Estimated by a model fitted to DFT

| compound | symmetry | system | theory | result |
|---|---|---|---|---|
| sphalerite ZnSe | - | complex of Ag incorporated on the Zn sublattice and Mg incorporated on the Zn sublattice | ML-HSE | pairing energy (Ag_Zn⁰ + Mg_Zn⁰ → (Ag_Zn-Mg_Zn)⁰, energy released on pairing) 0.09 eV |
| sapphire (Al₂O₃) | - | complex of Li incorporated on the Al sublattice and Mn incorporated on the Al sublattice | ML-predicted HSE | pairing energy (neutral defects, energy released on pairing) 2.55 eV |
| alpha-quartz SiO₂ | #154 | complex of Mg incorporated on the Si sublattice and Y incorporated on the Si sublattice | estimated HSE | pairing energy (Mg_Si⁻ + Y_Si⁻ → (Mg_Si-Y_Si)²⁻, energy released on pairing) 0.15 eV |
| zinc-blende GaAs | - | complex of Nb incorporated on the Ga sublattice and Si incorporated on the As sublattice | ML-estimated HSE | pairing energy (Nb_Ga⁰ + Si_As⁻ → (Nb_Ga-Si_As)⁻, energy released on pairing) 0.07 eV |
| baddeleyite (ZrO₂) | - | complex of Ga incorporated on the O sublattice and a Zr vacancy defect | ML-HSE | pairing energy (Ga_O⁵⁺ + Vac_Zr⁴⁻ → (Ga_O-Vac_Zr)⁺, energy released on pairing) 6.36 eV |
| monoclinic InGaZnO₄ | #10 | complex of a Ga vacancy defect and Na in an interstitial position, ordered alloy | ML-estimated HSE | pairing energy (Vac_Ga⁰ + Naᵢ⁺ → (Vac_Ga-Naᵢ)⁺, energy released on pairing) 0.82 eV |
| HfZrO4 | Pc | Mg on Zr's site next to interstitial O, an ordered alloy | ML-estimated HSE | pairing energy (neutral defects, energy released on pairing) 1.61 eV |
| beta-Ga2O3 | C2/m | Fe on Ga's site next to Fe on Ga's site | estimated HSE | pairing energy (Fe_Ga⁰ + Fe_Ga⁰ → (Fe_Ga-Fe_Ga)⁰, energy released on pairing) 0.1 eV |
| molybdenite (MoS₂) | #194 | complex of Al incorporated on the Mo sublattice and Cl in an interstitial position | ML-predicted HSE | pairing energy (neutral defects, energy released on pairing) 2.09 eV |
| wurtzite AlN | - | complex of As incorporated on the N sublattice and Sn incorporated on the Al sublattice | estimated HSE | pairing energy (As_N⁺ + Sn_Al⁺ → (As_N-Sn_Al)²⁺, energy released on pairing) -0.42 eV |
| wurtzite ZnO | - | complex of Br incorporated on the O sublattice and Ca incorporated on the Zn sublattice | estimated HSE | pairing energy (neutral defects, energy released on pairing) -0.1 eV |
| zinc-blende SiGe | - | complex of B incorporated on the Ge sublattice and Mn incorporated on the Si sublattice, ordered alloy | ML-HSE | pairing energy (p-type limit, E_F = E_v, energy released on pairing) 0.5 eV |
| orthorhombic HfO₂ | #29 | complex of Sr incorporated on the Hf sublattice and Fe in an interstitial position | surrogate HSE | pairing energy (Sr_Hf⁻ + Feᵢ³⁺ → (Sr_Hf-Feᵢ)²⁺, energy released on pairing) 1.83 eV |
| A-La₂O₃ | - | complex of C incorporated on the O sublattice and Sr incorporated on the La sublattice | ML-estimated HSE | pairing energy (C_O²⁻ + Sr_La⁻ → (C_O-Sr_La)³⁻, energy released on pairing) -0.49 eV |
| diamond cubic Si | Fd-3m | Pd on Si's site next to interstitial Mn | estimated HSE | pairing energy (Pd_Si⁻ + Mnᵢ⁰ → (Pd_Si-Mnᵢ)⁻, energy released on pairing) 1.43 eV |
| wurtzite GaN | P63mc | F on N's site next to P on Ga's site | ML-estimated HSE | pairing energy (F_N⁰ + P_Ga⁰ → (F_N-P_Ga)⁰, energy released on pairing) 1.6 eV |